Surrogate-model predictions

Formula  Functional  Remark  Interface separation energy [J m⁻²]
YbPd(110)/Ba$_2$ZnAs$_2$(110) interface  ML-r2SCAN+rVV10  this method failed a lab check: work of separation  0.95